crystal	symmetry	theory	reflectance (450 nm) [%]
orthorhombic ScPd3Te2	Cmmm	ML-r2SCAN	44
tetragonal ZrPtPdMg	I-4m2	ML-r2SCAN	44
cubic Hf3Ta3N	Fd-3m	ML-r2SCAN	53
tetragonal VCu3TeRhO7	I41md	ML-r²SCAN+U	23
orthorhombic Nb5C2Se3S	Pmmm	ML-r2SCAN	43
rhombohedral Ba3Ga2Pt	R-3m	ML-r²SCAN+rVV10	41
Sc6OsSb2	P-62m	ML-r2SCAN	41
Hf3Cu2Al	P4/mmm	ML-r2SCAN	49
orthorhombic YAg2Al5	Immm	ML-r2SCAN	67
tetragonal Pt2AlSi2	I4/mmm	ML-r2SCAN	44
tetragonal ordered Sr3Al1.5Ga1.5Zn4Cu4	P42/nnm	ML-r2SCAN	56
monoclinic Cu4Pd8Pt3Au	C2/m	ML-r2SCAN	62
hexagonal Sr2YZn3Ga3Sn6	P-62m	ML-r2SCAN	63
Te7RuRh6Se	Cm	ML-r²SCAN+rVV10	50
orthorhombic C3Ir	Imm2	ML-r2SCAN	37
hexagonal YZr7Ta7Cu7	P-6m2	ML-r2SCAN	55